{"compound": "rhombohedral NaNbO3", "space_group": "R3c", "system": "neutral V(Na), Na-rich", "method": "ML-DFT-r2SCAN", "defect formation energy [eV]": 4.99}